Estimated by a model fitted to DFT

[ML-estimated r2SCAN] tetragonal zirconium dioxide, diffusion of interstitial S, charge state 0: migration barrier = 0.92 eV
[ML-predicted r2SCAN] diamond-cubic germanium, diffusion of interstitial Si, charge state +2: migration barrier = 1.05 eV